Estimates, from a fitted model

# ML-estimated photoelectric work function [electron volts]
Sn0.3Ga0.7 (space group Fm-3m) 4.19
Y2N (yttrium nitride) 2.83
intermetallic Cr0.01Cu0.99 (space group Fm-3m) 4.60
Ti5Si0.87Ge2.13 3.83